Rb2TiO3 (space group Cmcm), point defect V_{Rb} | ML-r2SCAN with HSE06 band edges (remark: further charges may be stable) | (0/-) CTL above the VBM 1.1 eV
Ba8Ni2Ag (space group C2/m) | ML-r²SCAN | intraband plasma frequency 1.5 eV